# Surrogate-model predictions for real and hypothetical materials (not first-principles results)

Y4ThAsSe2 in P2/m was studied in ML-r²SCAN, where its bulk-to-shear modulus ratio equals 1.74.